Estimates for ideal, clean interfaces

orthorhombic YSi(001)/cubic CuCl(110) interface / ML-r2SCAN+rVV10 (remark: this method failed a lab check: work of separation) / ideal work of separation (W_sep): 2.09 J m⁻²
P63/mmc Ru2B3(10-10) on P63/mmc V2GaC(10-10) / ML-r2SCAN+rVV10 / ideal work of separation (W_sep): 3.4 J m⁻²
CsCl-type HoMg(100)/wurtzite-stannite Cu2MgSiS4(010) interface / ML-r2SCAN+rVV10 (remark: this method failed a lab check: work of separation) / ideal work of separation (W_sep): 2.04 J m⁻²
β-Ta2N(10-10)/cubic YB12(110) interface / ML-r2SCAN+rVV10 / ideal work of separation (W_sep): 4.5 J m⁻²
R-3 ZnSnF6(01-12) on I-42d AgAlTe2(110) / ML-r2SCAN+rVV10 / ideal work of separation (W_sep): 0.34 J m⁻²
ZrO2(−111) (baddeleyite type) covered by CuAu(101) / ML-r2SCAN+rVV10 (remark: this method failed a lab check: a work of adhesion's change between two substrates) / separation work: 0.86 J m⁻²
trigonal BaMg2Sb2(0001)/cubic InAs(110) interface / ML-r2SCAN+rVV10 / ideal work of separation (W_sep): 0.69 J m⁻²
hexagonal BaAg5(10-10)/B32 LiGa(100) interface / ML-r2SCAN+rVV10 / ideal work of separation (W_sep): 1.68 J m⁻²
orthorhombic PdGe(111)/tetragonal CoPt(100) interface / ML-r2SCAN+rVV10 / ideal work of separation (W_sep): 3.53 J m⁻²
3C-Ag(111)/orthorhombic HfSi(001) interface / ML-r2SCAN+rVV10 / ideal work of separation (W_sep): 2.28 J m⁻²
zircon-type ZrSiO4(100) covered by Os(0001) / ML-r2SCAN+rVV10 (remark: this method failed a lab check: a work of adhesion's change between two substrates) / separation work: 0.89 J m⁻²
GdFeO3-type SrRuO3(010)/hexagonal PtSn(10-10) interface / ML-r2SCAN+rVV10 / ideal work of separation (W_sep): 1.46 J m⁻²